Estimates for ideal, clean interfaces

Task: estimate the surrogate r²SCAN+rVV10 result for the cubic BAs(110)/rhombohedral MgPdF$_6$(01$\bar{1}$2) interface.
Answer: work per unit area to separate the interface into two free surfaces 1.71 J m-2

Q: What does surrogate r²SCAN+rVV10 give for the B2 HoHg(100)/inverse perovskite K$_3$AuO(100) interface (remark: this method failed a lab check: work of separation)?
A: The work per unit area to separate the interface into two free surfaces is 1.29 J m-2.

Q: What does surrogate r²SCAN+rVV10 give for the rhombohedral MgPSe$_3$(0001)/trigonal MgI$_2$(0001) interface?
A: The work per unit area to separate the interface into two free surfaces is 0.18 J m-2.

Task: estimate the surrogate r²SCAN+rVV10 result for the hexagonal NiSb(10$\bar{1}$0)/cubic MgPd(111) interface.
Answer: work per unit area to separate the interface into two free surfaces 2.14 J m-2

Task: estimate the surrogate r²SCAN+rVV10 result for the B32 LiGa(110)/hexagonal Zr(0001) interface.
Answer: work per unit area to separate the interface into two free surfaces 2.47 J m-2

Q: What does surrogate r²SCAN+rVV10 give for the pyrochlore Bi$_2$Ru$_2$O$_7$(111)/3C-Ag(111) interface?
A: The work per unit area to separate the interface into two free surfaces is 1.15 J m-2.

Task: estimate the surrogate r²SCAN+rVV10 result for the hexagonal NbN(10$\bar{1}$1)/hexagonal WSe$_2$(0001) interface (remark: this method failed a lab check: work of separation).
Answer: work per unit area to separate the interface into two free surfaces 1.45 J m-2

Q: What does surrogate r²SCAN+rVV10 give for Fd-3m Bi2Ir2O7(111) on P-3m1 Ge2Sb2Te5(0001) (remark: this method failed a lab check: work of separation)?
A: The work per unit area to separate the interface into two free surfaces is 0.84 J m-2.

Q: What does surrogate r²SCAN+rVV10 give for the interface between Ti(0001) and wurtzite-structured BeO(10$\bar{1}$0) (remark: this method failed a lab check: a work of adhesion's change between two substrates)?
A: The reversible work per unit area to separate the interface into two free surfaces is 1.34 J m-2.

Q: What does surrogate r²SCAN+rVV10 give for the NaCl-type LiI(111)/ε-GaSe(0001) interface?
A: The work per unit area to separate the interface into two free surfaces is 0.2 J m-2.

Q: What does surrogate r²SCAN+rVV10 give for the cubic Rb$_2$S(110)/cubic Cu$_3$TaSe$_4$(110) interface?
A: The work per unit area to separate the interface into two free surfaces is 1.15 J m-2.

Q: What does surrogate r²SCAN+rVV10 give for the zinc-blende BN(111)A/cubic ZnTe(111)B interface?
A: The work per unit area to separate the interface into two free surfaces is 1.18 J m-2.

Task: estimate the surrogate r²SCAN+rVV10 result for I4/mmm La2BiO2(101) on Pm-3m FeCo(110).
Answer: work per unit area to separate the interface into two free surfaces 2.09 J m-2

Task: estimate the surrogate r²SCAN+rVV10 result for the β-Ta$_2$N(0001)/B2 NdCd(111) interface.
Answer: work per unit area to separate the interface into two free surfaces 3.47 J m-2

Task: estimate the surrogate r²SCAN+rVV10 result for the body-centered cubic W(110)/trigonal SrZn$_2$P$_2$(10$\bar{1}$1) interface (remark: this method failed a lab check: work of separation).
Answer: work per unit area to separate the interface into two free surfaces 1.97 J m-2

Q: What does surrogate r²SCAN+rVV10 give for the orthorhombic SrZnO$_2$(001)/trigonal HfSe$_2$(0001) interface?
A: The work per unit area to separate the interface into two free surfaces is 0.49 J m-2.

Q: What does surrogate r²SCAN+rVV10 give for the B2 YbIn(111)/ζ-Fe2N-type W$_2$C(010) interface?
A: The work per unit area to separate the interface into two free surfaces is 3.34 J m-2.

Task: estimate the surrogate r²SCAN+rVV10 result for the hexagonal LaZn$_5$(0001)/orthorhombic Ag$_2$SeO$_4$(001) interface (remark: this method failed a lab check: work of separation).
Answer: work per unit area to separate the interface into two free surfaces 1.91 J m-2

Q: What does surrogate r²SCAN+rVV10 give for the orthorhombic LaAsTe(001)/trigonal CaZn$_2$P$_2$(10$\bar{1}$1) interface?
A: The work per unit area to separate the interface into two free surfaces is 0.84 J m-2.

Q: What does surrogate r²SCAN+rVV10 give for the cubic LaNi$_2$(100)/cubic ScPd$_3$(100) interface?
A: The work per unit area to separate the interface into two free surfaces is 3.11 J m-2.

Q: What does surrogate r²SCAN+rVV10 give for the tetragonal Ba$_2$HfS$_4$(001)/tetragonal SnO$_2$(100) interface?
A: The work per unit area to separate the interface into two free surfaces is 0.83 J m-2.

Task: estimate the surrogate r²SCAN+rVV10 result for the γ-Ni(110)/full-Heusler Co$_2$FeAl(111) interface.
Answer: work per unit area to separate the interface into two free surfaces 5.03 J m-2

Q: What does surrogate r²SCAN+rVV10 give for the γ-Ni(111)/cubic GaN(110) interface (remark: this method failed a lab check: work of separation)?
A: The work per unit area to separate the interface into two free surfaces is 2.25 J m-2.

Task: estimate the surrogate r²SCAN+rVV10 result for the interface between Pd(001) and scheelite-structured PbWO$_4$(001) (remark: this method failed a lab check: a work of adhesion's change between two substrates).
Answer: reversible work per unit area to separate the interface into two free surfaces 0.94 J m-2